Na3HW2O8 (P21/c)
functional: ML-r2SCAN + SOC
valence spin splitting coefficient α: 0.0000 eV Å

HfUNa2N4 (P2/m)
functional: ML-r2SCAN + SOC
valence spin splitting coefficient α: 0.0000 eV Å